Estimates for ideal, clean interfaces

| formula | method | remark | W_sep [J/m2] |
|---|---|---|---|
| I4/mcm Zr2Ni(101) on R-3m AgScO2(01-12) | surrogate r²SCAN+rVV10 | this method failed a lab check: work of separation | 2.48 |
| Pnma Cr3C2(001) on P63/mmc NiSb(0001) | surrogate r²SCAN+rVV10 | - | 3.93 |
| Imm2 Cu2SnTe3(121) on I4/mmm Pa(101) | surrogate r²SCAN+rVV10 | - | 2.52 |
| TaIrTe₄(001) [Pmn2₁]/Nb₃Ge(111) [Pm3̄n] | surrogate r²SCAN+rVV10 | - | 1.75 |
| Na₃P(101̄0) [P6₃/mmc]/ZrSe₂(0001) [P3̄m1] | surrogate r²SCAN+rVV10 | - | 0.52 |
| Ta₂N(0001) [P3̄1m]/RbPrSe₂(0001) [R3̄m] | surrogate r²SCAN+rVV10 | this method failed a lab check: work of separation | 0.73 |
| MoO₂(101̄) [P2₁/c]/Zr₃O(0001) [R3̄c] | surrogate r²SCAN+rVV10 | - | 4.02 |
| ErSb(100) [Fm3̄m]/LiZn(100) [Fd3̄m] | surrogate r²SCAN+rVV10 | - | 1.57 |